Ru(0001)/BiOBr monolayer contact
functional: ML-r2SCAN+rVV10 with HSE06 band edges
remark: this method failed a lab check
φ<sub>Bn</sub>: -0.5 eV

Al(110)/SnSe monolayer contact
functional: ML-r2SCAN+rVV10 with HSE06 band edges
remark: this method failed a lab check
φ<sub>Bn</sub>: 0.6 eV

TiS<sub>2</sub>/BiOI monolayer contact
functional: ML-r2SCAN+rVV10 with HSE06 band edges
remark: this method failed a lab check
φ<sub>Bn</sub>: 1.1 eV

Fe(110)/ZrSe<sub>3</sub> monolayer contact
functional: ML-r2SCAN+rVV10 with HSE06 band edges
remark: this method failed a lab check
φ<sub>Bn</sub>: 0.2 eV

Os(0001)/WSSe monolayer (S side down) contact
functional: ML-r2SCAN+rVV10 with HSE06 band edges
remark: this method failed a lab check
φ<sub>Bn</sub>: 0.7 eV

Pd(100)/PtS<sub>2</sub> monolayer contact
functional: ML-r2SCAN+rVV10 with HSE06 band edges
remark: this method failed a lab check
φ<sub>Bn</sub>: 1.2 eV

Ag(111)/antimonene monolayer contact
functional: ML-r2SCAN+rVV10 with HSE06 band edges
remark: this method failed a lab check
φ<sub>Bn</sub>: 0.6 eV

ZrTe<sub>2</sub>/GaSe monolayer contact
functional: ML-r2SCAN+rVV10 with HSE06 band edges
remark: this method failed a lab check
φ<sub>Bn</sub>: 1.6 eV

Cd(0001)/PbI<sub>2</sub> monolayer contact
functional: ML-r2SCAN+rVV10 with HSE06 band edges
remark: this method failed a lab check
φ<sub>Bn</sub>: -0.3 eV

monolayer MoSe2 on CuZn(110)
functional: ML-r2SCAN+rVV10 with HSE06 band edges
remark: this method failed a lab check
φ<sub>Bn</sub>: 0.6 eV

Fe(110)/α-In<sub>2</sub>Se<sub>3</sub> monolayer (octahedral In down) contact
functional: ML-r2SCAN+rVV10 with HSE06 band edges
remark: this method failed a lab check
φ<sub>Bn</sub>: 0.0 eV

W(110)/PdS<sub>2</sub> monolayer contact
functional: ML-r2SCAN+rVV10 with HSE06 band edges
remark: this method failed a lab check
φ<sub>Bn</sub>: 1.1 eV

Mg(0001)/BiOCl monolayer contact
functional: ML-r2SCAN+rVV10 with HSE06 band edges
remark: this method failed a lab check
φ<sub>Bn</sub>: -0.5 eV

monolayer WSi2N4 on Cu(111)
functional: ML-r2SCAN+rVV10 with HSE06 band edges
remark: this method failed a lab check
φ<sub>Bn</sub>: 1.2 eV

Pd(110)/BiOI monolayer contact
functional: ML-r2SCAN+rVV10 with HSE06 band edges
remark: this method failed a lab check
φ<sub>Bn</sub>: -0.2 eV

Y(10-10)/MoS<sub>2</sub> monolayer contact
functional: ML-r2SCAN+rVV10 with HSE06 band edges
remark: this method failed a lab check
φ<sub>Bn</sub>: 0.6 eV

Cu(111)/SnS monolayer contact
functional: ML-r2SCAN+rVV10 with HSE06 band edges
remark: this method failed a lab check
φ<sub>Bn</sub>: 0.9 eV

Zn(10-10)/α-In<sub>2</sub>Se<sub>3</sub> monolayer (tetrahedral In down) contact
functional: ML-r2SCAN+rVV10 with HSE06 band edges
remark: this method failed a lab check
φ<sub>Bn</sub>: 0.2 eV

Sn(101)/WSi<sub>2</sub>N<sub>4</sub> monolayer contact
functional: ML-r2SCAN+rVV10 with HSE06 band edges
remark: this method failed a lab check
φ<sub>Bn</sub>: 1.1 eV

NiAl(110)/Bi<sub>2</sub>Se<sub>3</sub> monolayer contact
functional: ML-r2SCAN+rVV10 with HSE06 band edges
remark: this method failed a lab check
φ<sub>Bn</sub>: -0.7 eV

TaS<sub>2</sub>/phosphorene monolayer contact
functional: ML-r2SCAN+rVV10 with HSE06 band edges
remark: this method failed a lab check
φ<sub>Bn</sub>: 1.4 eV

Au(100)/SnSe monolayer contact
functional: ML-r2SCAN+rVV10 with HSE06 band edges
remark: this method failed a lab check
φ<sub>Bn</sub>: 0.9 eV

TaN(100)/BiOBr monolayer contact
functional: ML-r2SCAN+rVV10 with HSE06 band edges
remark: this method failed a lab check
φ<sub>Bn</sub>: -0.8 eV

Ti<sub>3</sub>C<sub>2</sub>Cl<sub>2</sub>/WSSe monolayer (Se side down) contact
functional: ML-r2SCAN+rVV10 with HSE06 band edges
remark: this method failed a lab check
φ<sub>Bn</sub>: 1.3 eV

monolayer PtSe2 on Sn(101)
functional: ML-r2SCAN+rVV10 with HSE06 band edges
remark: this method failed a lab check
φ<sub>Bn</sub>: 0.7 eV

Pt(100)/GaS monolayer contact
functional: ML-r2SCAN+rVV10 with HSE06 band edges
remark: this method failed a lab check
φ<sub>Bn</sub>: 1.1 eV

Td-MoTe<sub>2</sub>/Bi<sub>2</sub>Te<sub>3</sub> monolayer contact
functional: ML-r2SCAN+rVV10 with HSE06 band edges
remark: this method failed a lab check
φ<sub>Bn</sub>: -0.2 eV

RuO<sub>2</sub>(110)/ZrSe<sub>3</sub> monolayer contact
functional: ML-r2SCAN+rVV10 with HSE06 band edges
remark: this method failed a lab check
φ<sub>Bn</sub>: 0.6 eV

IrO<sub>2</sub>(110)/WS<sub>2</sub> monolayer contact
functional: ML-r2SCAN+rVV10 with HSE06 band edges
remark: this method failed a lab check
φ<sub>Bn</sub>: 1.6 eV

monolayer Sb2Te3 on Cr(110)
functional: ML-r2SCAN+rVV10 with HSE06 band edges
remark: this method failed a lab check
φ<sub>Bn</sub>: -0.2 eV

Pt(111)/TiS<sub>3</sub> monolayer contact
functional: ML-r2SCAN+rVV10 with HSE06 band edges
remark: this method failed a lab check
φ<sub>Bn</sub>: 0.2 eV

monolayer TiS3 on Al(111)
functional: ML-r2SCAN+rVV10 with HSE06 band edges
remark: this method failed a lab check
φ<sub>Bn</sub>: 0.2 eV